Rough figures, taken from calculations and perturbed at random

monoclinic ZrO2 (P21/c), F on O's site next to Nb on Zr's site
functional: approximate HSE06
pairing energy (Fermi level at the host's own trapped hole's level, isolated defects minus complex): -0.01 eV

quartz (silicon(IV) oxide) (P3_221), Ge-Ga pair (Ge_Si–Ga_Si)
functional: approximate HSE06
pairing energy (Fermi energy at the valence band edge, isolated defects minus complex): -0.19 eV

diamond cubic Si (Fd-3m), N on Si's site next to interstitial N
functional: approximate HSE06
pairing energy (neutral defects, isolated defects minus complex): 2.3 eV

ZrSiO4 (I41/amd), vacancy of Zr next to interstitial H
functional: approximate HSE06
remark: v_Zr(-4) may not be converged
pairing energy (V_Zr′′′′ + H_i^• -> (V_Zr–H_i)′′′, isolated defects minus complex): 2.81 eV

wurtzite zinc monoxide, Mg-Ag pair (Mg_Zn–Ag_Zn)
functional: approximate HSE06
pairing energy (Ag_Zn′ + Mg_Zn^× -> (Ag_Zn–Mg_Zn)′, isolated defects minus complex): -0.04 eV

rhombohedral lanthanum aluminium oxide (R-3c), V_O-mediated Cl_O diffusion, triply positive
functional: approximate r2SCAN
remark: The guest and the vacancy have formal charges of one sign, so they may repel, and be kept together only by the definition
migration energy (E_m) for three-dimensional transport: 0.71 eV

wurtzite aluminium nitride (P6_3mc), vacancy-Be pair (V_N–Be_Al)
functional: approximate HSE06
pairing energy (Be_Al^× + V_N^• -> (Be_Al–V_N)^•, isolated defects minus complex): 1.88 eV

alpha-Al2O3 (R-3c), Ge on Al's site next to interstitial H
functional: approximate HSE06
(2+/0) level relative to the valence band maximum: 4.68 eV

B1 magnesium monoxide, Al-Al pair (Al_Mg–Al_Mg)
functional: approximate HSE06
pairing energy (Fermi energy at mid-gap, isolated defects minus complex): -0.19 eV

beta-gallium sesquioxide (C2/m), O interstitial
functional: approximate HSE06
(0/2-) level relative to the valence band maximum: 3.57 eV

monoclinic hafnium(IV) oxide (P2_1/c), F-C pair (F_i–C_O)
functional: approximate HSE06
remark: C_O–F_i(+5) can rearrange into a lower defect; C_O–F_i(+5) may not be converged; C_O–F_i can rearrange into a lower defect; the host may rearrange around C_O(+6); C_O(+6) may not be converged; F_i(+1) can rearrange into a lower defect; F_i can rearrange into a lower defect
pairing energy (Fermi level at the host's own trapped hole's level, isolated defects minus complex): 0.23 eV

diamond-cubic carbon (Fd-3m), V_C-mediated B_C diffusion, doubly negative, unpaired electrons: 1
functional: approximate HSE06
migration energy (E_m) for three-dimensional transport: 3.56 eV